Machine-learning estimates, not calculations

estimated r2SCAN+rVV10 gives P6/mmm NbAu2(10-10) on P42/mnm TiO2(110) (remark: this method failed a lab check: work of separation) a work of separation of 2.5 J/m2.
estimated r2SCAN+rVV10 gives Fd-3m LuIr2 (111)/Fm-3m LiBr (100) (remark: this method failed a lab check: work of separation) a work of separation of 0.9 J/m2.
estimated r2SCAN+rVV10 gives P6_3/mmc Ru (10-10)/Pm-3m MgAu (100) a work of separation of 3.3 J/m2.
estimated r2SCAN+rVV10 predicts that Pm-3m YbIn (110)/I4_1/amd Sn (100) has a work of separation of 1.5 J/m2.
estimated r2SCAN+rVV10 gives Pm-3m TbHg (100)/Immm Nb3B4 (001) a work of separation of 3.4 J/m2.
estimated r2SCAN+rVV10 gives R-3 Mo3Te4 (10-11)/I4/mcm Ir3Si (101) a work of separation of 1.8 J/m2.
estimated r2SCAN+rVV10 gives P6_3/mcm Zr5Si3 (0001)/Fm-3m Li3Sb (111) (remark: this method failed a lab check: work of separation) a work of separation of 1.6 J/m2.
estimated r2SCAN+rVV10 gives P4_12_12 Ti5Si4 (001)/P2/c MgWO4 (010) (remark: this method failed a lab check: work of separation) a work of separation of 1.7 J/m2.
estimated r2SCAN+rVV10 predicts that Pm-3m Sc3InN (111)/P6_422 TaSi2 (0001) has a work of separation of 3.4 J/m2.
estimated r2SCAN+rVV10 gives Pm-3m PdCu3(111) on Im-3m Na(111) a work of separation of 1.4 J/m2.
estimated r2SCAN+rVV10 predicts that Pbam Y4C5 (100)/P4/mmm CoPt (101) has a work of separation of 2.2 J/m2.
estimated r2SCAN+rVV10 gives C2 Ni5Ge3 (110)/P-3m1 PtSe2 (0001) a work of separation of 1.3 J/m2.
estimated r2SCAN+rVV10 predicts that Fm-3m Pt(111) on Fm-3m Li2O(111) (remark: this method failed a lab check: work of separation) has a work of separation of 0.9 J/m2.
estimated r2SCAN+rVV10 predicts that P-3m1 Ni2In3 (01-11)/Fm-3m Al (110) has a work of separation of 2 J/m2.
estimated r2SCAN+rVV10 predicts that P2/c ZnWO4 (010)/Pmc2_1 AlGaN2 (010) [wurtzite (10-10)] has a work of separation of 1.8 J/m2.
estimated r2SCAN+rVV10 predicts that Fm-3m BaS (100)/Fm-3m CdF2 (111) has a work of separation of 0.7 J/m2.
estimated r2SCAN+rVV10 gives P6_3/mmc Cr2AlC (0001)/I4/mcm W5Si3 (100) a work of separation of 3.8 J/m2.
estimated r2SCAN+rVV10 gives Fm-3m CsH (100)/Pa-3 RuTe2 (100) a work of separation of 0.4 J/m2.
estimated r2SCAN+rVV10 gives P4/nmm TaMoN (001)/I4/mcm Hf2Si (001) a work of separation of 2.9 J/m2.
estimated r2SCAN+rVV10 predicts that Pm-3m NbO (100)/I4/mcm Mo2B (211) has a work of separation of 4.5 J/m2.
estimated r2SCAN+rVV10 predicts that Pm-3m NbO (110)/Fm-3m TaN (100) has a work of separation of 1.9 J/m2.
estimated r2SCAN+rVV10 gives I-4 Ni3P (100)/F-43m TiPtGe (110) (remark: this method failed a lab check: work of separation) a work of separation of 3.4 J/m2.
estimated r2SCAN+rVV10 predicts that R-3c CaCO3 (0001)/I4/mmm Bi2O2Se (103) has a work of separation of 0.6 J/m2.
estimated r2SCAN+rVV10 gives Pnma FeB (001)/P6_3/mmc Ho (10-10) a work of separation of 3.6 J/m2.
estimated r2SCAN+rVV10 predicts that Al3Sc (111) bonded to molybdite-structured MoO3 (100) (remark: this method failed a lab check: a work of adhesion's change between two substrates) has a work of separation of 2.7 J/m2.
estimated r2SCAN+rVV10 predicts that P63/mmc WB2(0001) on P6222 TaGe2(0001) has a work of separation of 5.2 J/m2.
estimated r2SCAN+rVV10 predicts that P6_3/mmc Ti2AlC (0001)/Fm-3m ThO2 (110) (remark: this method failed a lab check: work of separation) has a work of separation of 1.6 J/m2.
estimated r2SCAN+rVV10 predicts that P6_3/mmc TiSe (10-10)/P6_3/mmc La (0001) has a work of separation of 1.8 J/m2.
estimated r2SCAN+rVV10 predicts that Ba (110) bonded to zircon-structured YVO4 (100) (remark: this method failed a lab check: a work of adhesion's change between two substrates) has a work of separation of 1.2 J/m2.
estimated r2SCAN+rVV10 gives Ce (111) bonded to molybdenum disilicide-structured WSi2 (001) (remark: this method has passed no lab check, and failed one on pairs that react) a work of separation of 3.3 J/m2.
estimated r2SCAN+rVV10 predicts that Cmcm CaAg (010)/P-6m2 NbN (10-11) has a work of separation of 1.8 J/m2.
estimated r2SCAN+rVV10 predicts that P6/mmm LaZn5(0001) on P42/mnm RuO2(101) has a work of separation of 2.7 J/m2.